1. Cu4Y3 (Cmcm, #63): ML-r2SCAN modulus of elasticity in tension 51 GPa